Estimated by a model fitted to DFT

crystal  functional  remark  work of separation [J/m²]
Pa-3 PtP2(100) with a Fm-3m ErAs(100) overlayer  ML-estimated r2SCAN+rVV10  this method failed a lab check: work of separation  1.71
P63/mmc Be(10-10) with a Pm-3m NdCd(111) overlayer  ML-estimated r2SCAN+rVV10  -  2.31